Estimated by a model fitted to DFT

1. diamond cubic Si (Fd-3m), interstitial C next to interstitial Li: surrogate HSE (remark: shallow levels aren't counted) (+1/0) defect level below the bottom of the conduction band 0.62 eV
2. m-zirconium dioxide, defect pair of a Zr vacancy and a Mg-for-Zr substitution: surrogate HSE (remark: shallow levels aren't counted) (-2/-4) defect level below the bottom of the conduction band 2.98 eV